Estimates from a network trained on simulations for possibly hypothetical materials (not calculations)

We ran ML-r2SCAN+rVV10 on tetragonal FeGe4Te5 [No. 139] and found that its interband ε_2 at 1.25 eV is 71.